Rough figures, taken from calculations and perturbed at random

Al on Si's site next to interstitial H in zircon, ZrSiO4 was studied in approximate HSE06, where its binding energy (positive if they attract) (between neutral defects) equals 6.1 eV. Within approximate HSE06, the Sn-on-Si substitution with the Te-on-Si substitution as its nearest neighbour in diamond cubic Si (Fd-3m) is found to have a binding energy (positive if they attract) (Fermi level at the conduction band's bottom) of 0.09 eV. Vacancy-mediated In_Hf (V_Hf partner) [-5] in HfO2 (monoclinic) was studied in approximate r2SCAN (remark: The guest and the vacancy have formal charges of one sign, so they may repel, and be kept together only by the definition), where its migration barrier (along [0 0 1]) equals 2.38 eV. Within approximate HSE06, a complex of a single Hf atom replacing Al and a vacancy on the N sublattice at nearest-neighbour separation in 2H-AlN is found to have a binding energy (Fermi level at mid-gap) of -0.3 eV. Substitutional lanthanum on the zirconium sublattice paired with niobium replacing a zirconium atom in monoclinic ZrO2 was studied in approximate HSE06, where its equilibrium binding energy at mid-gap equals 0.27 eV. A F_N substitution beside boron replacing a gallium atom in wurtzite GaN was studied in approximate HSE06, where its charge-neutral pair binding energy equals 1.15 eV. C on Al's site next to Hf on Al's site in α-Al2O3 was studied in approximate HSE06 (remark: C_Al–Hf_Al(-3) has rearranged away from the named sites; the host may rearrange around C_Al–Hf_Al(-3); C_Al–Hf_Al(-4) can rearrange into a lower defect; C_Al–Hf_Al(-4) has rearranged away from the named sites; the host may rearrange around C_Al–Hf_Al(-4); C_Al–Hf_Al(-4) may not be converged), where its transition level above valence band (-3/-4) equals 6.48 eV. Sb on Si's site next to interstitial H in SiGe, ordered as zinc blende (the real alloy is random) was studied in approximate HSE06 (remark: Sb_Si–H_i(0) can rearrange into a lower defect; Sb_Si–H_i can rearrange into a lower defect), where its complex binding energy, Sb_Si(+1) + H_i(-1) → Sb_Si–H_i(0) equals 0.6 eV. Within approximate HSE06, the nearest-neighbour pair of an empty O lattice site and the H interstitial in wurtzite ZnO (P63mc) (remark: the atom fills the vacancy) is found to have a complex binding energy, v_O(0) + H_i(+1) → v_O–H_i(+1) of 1.09 eV. The C_O-Ga_i complex in β-Ga2O3 was studied in approximate HSE06 (remark: at or just beyond a band edge in HSE06), where its transition level above valence band (+1/-1) equals 4.7 eV. Within approximate HSE06, Ga on Si's site next to Mg on Si's site in 4H-SiC (P63mc) (remark: at or just beyond a band edge in HSE06) is found to have a ε(+1/0) − E_V of 0.3 eV. B on Si's site next to C on N's site in β-Si3N4 was studied in approximate HSE06, where its binding energy of the complex formed via B_Si(-1) + C_N(+1) → B_Si–C_N(0) equals 1.26 eV. Si on the In sublattice directly beside the O-on-P substitution in zinc-blende InP was studied in approximate HSE06, where its energy released by the reaction O_P(0) + Si_In(+1) + e⁻ → O_P–Si_In(0) equals 1.25 eV.